Compound	Functional	Interface energy [J/m²]
Pd2Ga/GaSb(001) Schottky contact	ML-r²SCAN	0.57
TiAl/AlP(110) Schottky contact	ML-r²SCAN	0.63
MgRh/GaN(10-10) Schottky contact	ML-r²SCAN	1.32
Nb3Ir/Cd2SeTe(001) Schottky contact	ML-r²SCAN	0.86